These calculated values have been blurred a little, so none is exact.

Approximate hybrid DFT (HSE06) | the Li-N pair (Li_Ga–N_O) in monoclinic Ga₂O₃ | metastable double acceptor level (−2/−1) above E_v | about 2.49 eV
For gallium arsenide (110)/calcium fluoride (110), approximate r2SCAN+rVV10 with HSE06 band edges gives the valence band discontinuity ΔE_v (positive if higher in the film) as 5.78 eV.
Applied to interstitial Ti diffusion in polar orthorhombic HfO₂ (doubly positive, unpaired electrons: 2) (remark: r2SCAN's barrier changed by +0.40 eV from the smaller supercell to the larger, so it may not be converged in the cell's size; If the spin changes on the way, to 0 unpaired electrons, the barrier in r2SCAN could be as low as 2.57 eV), approximate hybrid DFT (HSE06) gives the [0 0 1] migration barrier as about 3.0 eV.
Density functional theory with approximate DFT (r2SCAN) puts the energy of the lowest-lying structure found with net charge -1 and pair distance 4.47 Å, referenced to the closest pair for the C-Nb pair (C_O–Nb_Zr) in baddeleyite (O₂Zr) at 1.1 eV.
With the approximate dielectric-dependent hybrid with spin–orbit coupling functional, the valence band discontinuity ΔE_v (positive if higher in the first layer) for the potassium tantalate–LaSc₀.₇₅In₀.₂₅O₃ heterointerface grown on KTaO₃(001) works out to -0.36 eV.
Approximate r2SCAN+rVV10 puts the ideal work of separation (W_sep) for R-3m As(0001) on Fm-3m TaC(100) at 0.98 J/m2.
Modelling a vacancy of Te next to interstitial H in zinc-blende CdTe (F-43m) with approximate hybrid DFT (HSE06), one finds that the transition level (−1/+1) above E_v is about 1.05 eV.
The approximate hybrid DFT (HSE06) value of the transition level (−2/0) above E_v for the Sc-Sc pair (Sc_Ti–Sc_Ti) in tetragonal O₃SrTi (remark: sensitive to the host's soft mode; the perfect host can distort, which the reference lacks) is about 0.7 eV.
In the case of Ta on Sn's site next to a vacancy of Sn in rutile SnO2 (P42/mnm) (remark: Ta_Sn–v_Sn can rearrange into a lower defect; v_Sn can rearrange into a lower defect), the association energy for (Ta_Sn-V_Sn)⁻² from Ta_Sn⁺¹ + V_Sn⁻³ (positive means attraction) from approximate DFT (r2SCAN) is about 2.56 eV.
System: P for Ge in plane 4 (site 6, with 2 Ge and 2 Si as neighbours) at a contact of amorphous Ti0.50(Si,Ge)0.50 on Si0.5Ge0.5, wide sample 6; functional: approximate HSE06 with spin–orbit coupling; segregation energy relative to the bulk: -1.2 eV.
The short answer is that the approximate DFT (r2SCAN) valence band discontinuity ΔE_v (positive if higher in Si) for the interface of Si on Si0.75Ge0.25(001) (remark: the alloy is an ordered stand-in) is 0.0 eV.
Within the approximate HSE06 with spin–orbit coupling approximation, the conduction band discontinuity ΔE_c (positive if higher in the second layer) for the In₀.₁₈₇₅Al₀.₈₁₂₅As–GaAs₀.₅₆₂₅P₀.₄₃₇₅ heterointerface grown on GaAs(001) takes the value 0.10 eV.
Modelling interstitial F diffusion in ordered zinc-blende In₀.₅Ga₀.₅As (singly negative) (remark: The lowest form's or the saddle's largest moves, in the smaller cell and then in HSE06, add up to over 0.8 Å, so HSE06's value is less sure) with approximate DFT (r2SCAN), one finds that the ΔE_m for migration in the (0 0 1) plane is 1.05 eV.
Within approximate DFT (r2SCAN), the E_mig for 3D diffusion for interstitial Ru diffusion in tetragonal O₃SrTi (net charge +4, unpaired electrons: 2) (remark: The search reached its limit of time before it had tried every likely hop, so a lower path is likelier than usual; The test that the top is a first-order saddle didn't settle) comes to 0.12 eV.
The table lists the approximate DFT (r2SCAN) association energy for (Li_Ga-Mg_Ga)⁻¹ from Li_Ga⁰ + Mg_Ga⁻¹ (positive means attraction) for the Li-Mg pair (Li_Ga–Mg_Ga) in alpha-GaN as about 0.13 eV.
With exchange and correlation described by approximate DFT (r2SCAN), the segregation energy relative to bulk silicon for Cu as an interstitial at the interface of Si0.5Ge0.5 on Si(001) (0.84×10¹⁴ per cm²) (remark: another sort of site lies lower; the alloy is an ordered stand-in) is 0.0 eV.
We consider migration of the Sc_Zn–V_Zn pair in zinc-blende SZn (singly negative), for which the approximate DFT (r2SCAN) highest solute-jump saddle-point energy E_sp is 0.0 eV.
This section concerns migration of the Si_Ir–V_Ir pair in fcc Ir, whose highest solute-jump saddle-point energy E_sp in approximate DFT (r2SCAN) is about 0.08 eV.
